Machine-learning estimates, not calculations

According to surrogate HSE06, substitutional phosphorus on the germanium sublattice paired with titanium replacing a germanium atom in α-quartz GeO2 has a neutral binding energy of 0.27 eV.
According to ML-HSE06, the C_B-Co_i complex in h-BN (space group P63/mmc) has a binding energy (positive if they attract) (Fermi level at the conduction band's bottom) of 1.63 eV.
At the estimated HSE06 level, a nearest-neighbor pair of the O vacancy and Fe substituting for Hf in baddeleyite-type HfO2 shows a complex binding energy, Fe_Hf(0) + v_O(+2) → Fe_Hf–v_O(+2) of 0.55 eV.
According to ML-estimated HSE06, substitutional N on the O sublattice paired with a Zn atom occupying a Zr site in baddeleyite (ZrO2) has a binding energy for all-neutral constituents of 3.34 eV.
At the ML-predicted HSE06 level, an As atom occupying a Ga site paired with Sb substituting for Ga in zinc-blende GaAs (space group F-43m) shows a stabilization energy of the pair in As_Ga(0) + Sb_Ga(+2) + 2 e⁻ → As_Ga–Sb_Ga(0) of 0.32 eV.
According to ML-estimated HSE06, the Cl_i-N_i complex in wurtzite AlN has an association energy for Cl_i(-1) + N_i(-3) → Cl_i–N_i(-4) of -0.12 eV.
At the ML-predicted HSE06 level, a H atom at an interstitial site beside N replacing a Si atom in 4H-SiC shows a neutral complex dissociation energy of 3.13 eV.
According to ML-estimated HSE06, the V_Ga-Be_i complex in wurtzite GaN has a binding energy for E_F pinned at the valence band's top of 1.38 eV.
At the ML-estimated HSE06 level, substitutional In on the Ge site paired with the N interstitial at nearest-neighbour distance in germanium shows a binding energy (positive if they attract) (In_Ge(-1) + N_i(+1) → In_Ge–N_i(0)) of 0.75 eV.
According to ML-estimated HSE06, the Mn interstitial as a nearest neighbour of the H interstitial in β-Ga2O3 has a binding energy, neutral complex from neutral partners of 0.23 eV.
At the estimated HSE06 level, the 1NN complex of a single S atom replacing O with the N-on-O substitution in tetragonal SnO shows a binding energy of the pair in charge state +1 of 0.45 eV.
At the ML-HSE06 level, the 1NN complex of Mg occupying one Si site with a single F interstitial in silicon shows a binding energy evaluated at the valence band's top of 1.54 eV.
According to surrogate HSE06, an interstitial In atom next to one B atom in place of a host In atom in zinc-blende InP has a neutral-state association energy of 1.04 eV.
At the ML-predicted HSE06 level, the first-neighbour pair formed by an interstitial F atom and one Li atom in an interstitial position in Cu2O (space group Pn-3m) shows a pair binding energy for a Fermi level at the valence band's top of 0.48 eV.
At the ML-estimated HSE06 level, N at a site normally held by O paired with the Zr_Sr substitutional defect at nearest-neighbour distance in tetragonal SrTiO3 (space group I4/mcm) shows a pair binding energy at total charge +8 of 0.31 eV.
According to ML-HSE06, the In_W substitutional defect immediately neighbouring the Zr_W substitutional defect in tungstenite (WS2) (space group P63/mmc) has a binding energy of the complex formed via In_W(-1) + Zr_W(-1) → In_W–Zr_W(-2) of -0.19 eV.
At the surrogate HSE06 level, Ta on Y's site next to Zr on Y's site in cubic Y2O3 (space group Ia-3) shows a binding energy for E_F pinned at the conduction band's bottom of 0.21 eV.
At the ML-estimated HSE06 level, a C atom occupying a Ca site paired with substitutional N on the F sublattice in fluorite CaF2 shows an energy gain upon C_Ca(+2) + N_F(0) → C_Ca–N_F(+2) of 2.51 eV.
At the ML-estimated HSE06 level, a complex of substitutional Sn on the Ga site and a vacant As site at nearest-neighbour separation in In0.5Ga0.5As, with In and Ga in alternate (001) planes (the real alloy is mostly random) shows a binding energy (positive if they attract) (Fermi level at the conduction band's bottom) of 0.51 eV.
According to ML-predicted HSE06, Be on Al's site next to S on As's site in zinc-blende AlAs (space group F-43m) has a complex binding energy with E_F at mid-gap of 0.62 eV.
At the ML-estimated HSE06 level, interstitial Mn next to interstitial Na in anatase TiO2 (space group I41/amd) shows an energy gain upon Mn_i(+1) + Na_i(+1) → Mn_i–Na_i(+2) of 0.03 eV.
According to ML-estimated HSE06, B at an Al site paired with a Ca_Al substitution in alpha-Al2O3 has a binding energy (positive if they attract) (B_Al(-2) + Ca_Al(-1) → B_Al–Ca_Al(-3)) of -0.23 eV.
At the estimated HSE06 level, silver replacing a hafnium atom next to an extra, interstitial iron atom in HfZrO4 (space group Pc) (an ordered alloy) shows a binding energy for all-neutral constituents of 6.51 eV.
According to ML-estimated HSE06, Zr on Ga's site next to a vacancy of In in InGaZnO4 (space group P2/m) (an ordered alloy) has a complex binding energy for total charge +1 of 0.21 eV.
At the surrogate HSE06 level, the Fe_Si-V_Si complex in α-quartz SiO2 (space group P3221) shows a binding energy (positive if they attract) (Fe_Si(-1) + v_Si(-3) → Fe_Si–v_Si(-4)) of -0.8 eV.
According to surrogate HSE06, the nearest-neighbour pair of a single N interstitial and Ag at a site normally held by Zn in sphalerite (ZnS) has a fixed-charge binding energy for Ag_Zn(0) + N_i(+1) → Ag_Zn–N_i(+1) of 0.92 eV.
At the estimated HSE06 level, an extra Mn atom between lattice sites paired with the O interstitial at nearest-neighbour distance in cubic diamond (C) shows a binding energy evaluated at the valence band's top of 1.87 eV.
According to estimated HSE06, a complex of a vanadium interstitial defect and As at the Ge position in zinc-blende Si$_{0.5}$Ge$_{0.5}$ (an ordered alloy) has a binding energy E$_{b}$ (positive means attraction) for As$_{Ge}^{+1}$ + vanadium$_{i}^{+1}$ -> (As$_{Ge}$–vanadium$_{i}$)$^{+2}$ of -0.17 eV.
According to ML-HSE06, Y on In's site next to interstitial O in bixbyite In2O3 has a binding energy with pair and constituents neutral of 0.48 eV.
At the estimated HSE06 level, the Sn_Mo-W_Mo complex in bulk 2H-MoS2 shows a neutral-state association energy of -0.16 eV.